Surrogate-model predictions

compound; theory; remark; work of separation W_sep [J/m2]
tetragonal zinc phosphide (001)/tetragonal Bi₂OS₂ (001) interface; ML-predicted r2SCAN+rVV10; -; 0.74
cubic HoTl (100)/cubic SrTl (100) interface; ML-predicted r2SCAN+rVV10; -; 1.93
tetragonal Ba₂Nb₅O₉ (001)/tetragonal diiron boride (101) interface; ML-predicted r2SCAN+rVV10; -; 2.26
interface between AgMg (110) and rhenium diboride (10−10); ML-predicted r2SCAN+rVV10; this method has passed no lab check, and failed one on pairs that react; 3.04